Surrogate-model predictions for real and hypothetical materials (not calculations):

formula; space group; system; method; median free path (heat carriers) [nm]
BeCa2Ba3Sb2P2; R3m, rhombohedral; temperature: 300 K; ML-r²SCAN+rVV10; 25.8
Er2OS2; Pnma; at 300 K; ML-DFT-r2SCAN; 37
TiRuO4; Cmmm; at 300 K; ML-r²SCAN+U; 30.6
C8H12N2O6; P21; at 300 K; ML-r²SCAN+U; 9.3
Ga2Sn2O7; P41212; at 300 K; ML-DFT-r2SCAN; 93
BiGa3O6; R-3, rhombohedral; temperature: 300 K; ML-DFT-r2SCAN; 15.0
Ca2CdGaO5; Ima2; at 300 K; ML-DFT-r2SCAN; 24.4
AuBiSe2; P3m1; at 300 K; ML-r²SCAN+rVV10; 14.7